Rough figures, taken from calculations and perturbed at random.

With approximate hybrid DFT (HSE06), the pair binding energy for neutral pair from neutral constituents (> 0 is attractive) for the complex formed by an O vacancy defect and substitutional Hf on the La site in hexagonal lanthanum oxide (No. 164) (remark: a level of Hf_La(0) may be missing) is about -0.33 eV.
Density functional theory with approximate DFT (r2SCAN) puts the migration barrier for 3D percolation for diffusion of Mo-site Sn via Mo vacancies in bcc molybdenum (No. 229) at about 2.1 eV.
With approximate hybrid DFT (HSE06), the metastable (-3/-4) defect level below the bottom of the conduction band for the complex formed by substitutional C on the O site and substitutional C on the O site in sapphire (alumina) (remark: C_O–C_O(-4) may not be converged; a level of C_O–C_O may be missing) is 1.95 eV.
Our approximate LDA (Quantum ESPRESSO, on a learned potential's structure, mesh ang: 45) estimate of the mean segregation energy ΔE_seg per point defect for a Σ = 11 (113) CSL boundary in rhodium with one H atom in each of voids 1 and 2 is about -0.3 eV.
Approximate r²SCAN+rVV10 with HSE06 band edges puts the valence band step from NaScO₂ to InAs for InAs(110)/NaScO₂(10-14) at about 1.99 eV.
Next is the complex formed by H at an interstitial site and substitutional Zr on the Hf site in ferroelectric orthorhombic hafnium oxide, where approximate PBE0 puts the (+1/-1) defect level above the top of the valence band at about 4.66 eV.
The short answer is that the approximate hybrid DFT (HSE06) pair binding energy for EF at midgap (> 0 is attractive) for the complex formed by substitutional Zn on the Ga site and substitutional Mg on the Ga site in monoclinic gallium oxide is about -0.4 eV.
The (0/-1) defect level below the bottom of the conduction band obtained with approximate hybrid DFT (HSE06) for the complex formed by F at an interstitial site and substitutional Y on the Hf site in baddeleyite-type hafnium oxide (remark: Y_Hf–F_i(0) can rearrange into a lower defect; the host may rearrange around Y_Hf–F_i(0); the host may rearrange around Y_Hf–F_i(-1); Y_Hf–F_i can rearrange into a lower defect) is 4.4 eV.
Entry for the complex formed by substitutional Zn on the In site and substitutional C on the P site in zinc-blende indium phosphide (No. 216) (remark: C_P–Zn_In(+2) can rearrange into a lower defect; the host may rearrange around C_P–Zn_In(+2)): approximate hybrid DFT (HSE06) metastable (+2/+1) defect level below the bottom of the conduction band = about 1.14 eV.
The approximate hybrid DFT (HSE06) result for the pair binding energy for neutral pair from neutral constituents (> 0 is attractive) of the complex formed by substitutional Sn on the Ga site and substitutional In on the Ga site in β-gallium oxide is 0.06 eV.
With approximate r²SCAN+rVV10 with HSE06 band edges, the conduction band step from SiH to LaOBr for 1L-LaOBr/1L-SiH is 0.49 eV.
Estimated work of separation W_sep for R-3m LaCuO2(01-12) on P63/mmc MoTe2(0001) (approximate r²SCAN+rVV10): 0.2 J/m^2.
In the case of N on O's site next to interstitial H in cubic Y2O3 (Ia-3), the pair binding energy for EF at the CBM (> 0 is attractive) from approximate hybrid DFT (HSE06) is -0.43 eV.
Q: What is the approximate hybrid DFT (HSE06) pair binding energy for neutral pair from neutral constituents (> 0 is attractive) for N on O's site next to S on O's site in alpha-quartz SiO2 (P3221)? A: about 0.57 eV.
Evaluating the conduction band step from Mo₀.₅W₀.₅Se₂ to WSeTe for 1L-WSeTe/1L-MoₓW₁₋ₓSe₂ (x = 0.5) with approximate r²SCAN+rVV10 with HSE06 band edges gives 0.50 eV.
